Estimated by a model fitted to DFT

surrogate r2SCAN+rVV10 gives Ag(111) on top of PrMg(111) an ideal work of separation (W_sep) of 1.99 J/m^2.

surrogate r2SCAN+rVV10 predicts that Sb2Te3(0001) on top of Cd2GeAs4(100) has an ideal work of separation (W_sep) of 0.38 J/m^2.

surrogate r2SCAN+rVV10 predicts that Ti2InN(0001) on top of ZnSnF6(01-12) (remark: this method failed a lab check: work of separation) has an ideal work of separation (W_sep) of 4.18 J/m^2.

surrogate r2SCAN+rVV10 predicts that Be(0001) on top of CoSi2(111) has an ideal work of separation (W_sep) of 2.79 J/m^2.

surrogate r2SCAN+rVV10 predicts that Pt2Si(112) on top of LiTl(100) has an ideal work of separation (W_sep) of 2.41 J/m^2.

surrogate r2SCAN+rVV10 gives LaPb3(100) on top of cubic C(110) (remark: this method failed a lab check: work of separation) an ideal work of separation (W_sep) of 2.92 J/m^2.

surrogate r2SCAN+rVV10 gives ZrTe3(10-1) on top of LiCl(100) (remark: this method failed a lab check: work of separation) an ideal work of separation (W_sep) of 0.25 J/m^2.

surrogate r2SCAN+rVV10 gives Ti(0001) on top of Sn(110) an ideal work of separation (W_sep) of 2.87 J/m^2.

surrogate r2SCAN+rVV10 predicts that MnTe(10-12) on top of BaBr2(001) has an ideal work of separation (W_sep) of 0.47 J/m^2.

surrogate r2SCAN+rVV10 predicts that Cu3Al(001) on top of SeO2(100) (remark: this method failed a lab check: work of separation) has an ideal work of separation (W_sep) of 0.83 J/m^2.

surrogate r2SCAN+rVV10 gives Pnma Cr3C2(001) on P6/mmm YB2(11-20) an ideal work of separation (W_sep) of 3.61 J/m^2.

surrogate r2SCAN+rVV10 gives tetragonal MoO2(100) on top of LiBr(100) (remark: this method failed a lab check: work of separation) an ideal work of separation (W_sep) of 0.19 J/m^2.

surrogate r2SCAN+rVV10 predicts that NbO(100) on top of MgSiAs2(101) (remark: this method failed a lab check: work of separation) has an ideal work of separation (W_sep) of 2.4 J/m^2.

surrogate r2SCAN+rVV10 gives the Ta-terminated Ta2N(10−11)/La(001) interface (remark: this method has passed no lab check, and failed one on pairs that react) a separation work of 3.22 J/m^2.

surrogate r2SCAN+rVV10 predicts that I4/mcm Mo5Si3(110) on P6222 TaGe2(10-10) has an ideal work of separation (W_sep) of 3.53 J/m^2.

surrogate r2SCAN+rVV10 predicts that Ti5Si3(10-11) on top of V6Si5(011) has an ideal work of separation (W_sep) of 4.07 J/m^2.

surrogate r2SCAN+rVV10 predicts that Pm-3m Ca3SnO(110) on Aea2 Si2CN4(100) has an ideal work of separation (W_sep) of 1.51 J/m^2.

surrogate r2SCAN+rVV10 predicts that NiSi2(110) on top of ScAuSn(110) (remark: this method failed a lab check: work of separation) has an ideal work of separation (W_sep) of 2.11 J/m^2.

surrogate r2SCAN+rVV10 predicts that P213 CoSi(100) on P-4m2 InGaSb2(100) [zincblende (110)] (remark: this method failed a lab check: work of separation) has an ideal work of separation (W_sep) of 1.37 J/m^2.

surrogate r2SCAN+rVV10 gives YGe3(010) on top of SnS(100) (remark: this method failed a lab check: work of separation) an ideal work of separation (W_sep) of 1.37 J/m^2.

surrogate r2SCAN+rVV10 gives R-3m Ti5Al2C3(0001) on P63/mmc Ti2AlC(0001) an ideal work of separation (W_sep) of 4.64 J/m^2.

surrogate r2SCAN+rVV10 predicts that SrY2O4(001) on top of cubic CuI(110) has an ideal work of separation (W_sep) of 0.54 J/m^2.

surrogate r2SCAN+rVV10 gives Pm-3m NbIr3(110) on I-4 Cu2ZnSnSe4(100) (remark: this method failed a lab check: work of separation) an ideal work of separation (W_sep) of 2.87 J/m^2.

surrogate r2SCAN+rVV10 gives Pm-3m ScPt3(111) on Pm-3m PbTiO3(110) (remark: this method failed a lab check: work of separation) an ideal work of separation (W_sep) of 1.94 J/m^2.

surrogate r2SCAN+rVV10 gives KPrTe2(10-14) on top of TeO2(101) an ideal work of separation (W_sep) of 0.77 J/m^2.

surrogate r2SCAN+rVV10 predicts that CoSi2(110) on top of LuRh2(100) has an ideal work of separation (W_sep) of 3.67 J/m^2.

surrogate r2SCAN+rVV10 predicts that TbNiSb(100) on top of CdTe(100) has an ideal work of separation (W_sep) of 1.25 J/m^2.

surrogate r2SCAN+rVV10 gives ThCu2P2(10-11) on top of Tl2O(0001) an ideal work of separation (W_sep) of 0.59 J/m^2.

surrogate r2SCAN+rVV10 gives monoclinic MoO2(100) on top of RuGa2(001) (remark: this method failed a lab check: work of separation) an ideal work of separation (W_sep) of 1.69 J/m^2.

surrogate r2SCAN+rVV10 predicts that Fd-3m Bi2Ir2O7(111) on P-3m1 HfSe2(0001) (remark: this method failed a lab check: work of separation) has an ideal work of separation (W_sep) of 0.94 J/m^2.

surrogate r2SCAN+rVV10 predicts that F-43m GaSb(111)A on R-3 ZnTiO3(0001) has an ideal work of separation (W_sep) of 0.83 J/m^2.

surrogate r2SCAN+rVV10 gives TaGe2(0001) on top of Bi3Se4(0001) an ideal work of separation (W_sep) of 1.34 J/m^2.